AlLi4H4F (space group I4/m, #87) by ML-r²SCAN+rVV10 → density 1.5 g/cm³